# Surrogate-model predictions

Th2COSe (P3m1), at 300 K
functional: ML-r2SCAN meta-GGA
lattice thermal conductivity κ_L for 100 nm grains: 6.5 W/m·K

PrOCl (P4/nmm, No. 129), T/K = 300
functional: ML-r2SCAN meta-GGA
lattice thermal conductivity κ_L for 100 nm grains: 4.5 W/m·K

BaCdSe₂ (P-4m2, No. 115), T/K = 300
functional: ML-r2SCAN meta-GGA
lattice thermal conductivity κ_L for 100 nm grains: 1.12 W/m·K

Fe₁₄ZnCa₅Cl₃₆F₄ (C2, No. 5), T/K = 300
functional: ML-r2SCAN meta-GGA
lattice thermal conductivity κ_L for 100 nm grains: 0.88 W/m·K

Ag2AlBSe4 (I-4), at 300 K
functional: ML-r2SCAN meta-GGA
lattice thermal conductivity κ_L for 100 nm grains: 0.63 W/m·K

ZrCl₄ (P4₂/m, No. 84), T/K = 300
functional: ML-r2SCAN meta-GGA
lattice thermal conductivity κ_L for 100 nm grains: 0.70 W/m·K

CaI2 (Pm), at 300 K
functional: ML-r²SCAN+rVV10
lattice thermal conductivity κ_L for 100 nm grains: 0.91 W/m·K

Ir₄BaS₈ (C2/m, No. 12), T/K = 300
functional: ML-r2SCAN meta-GGA
lattice thermal conductivity κ_L for 100 nm grains: 4.6 W/m·K